1. a-Ga₁₃.₇Nb₁₂.₇Si₇O₆₆.₅: ML-r2SCAN meta-GGA (remark: a learned potential made the glass) static relative permittivity εr 11.2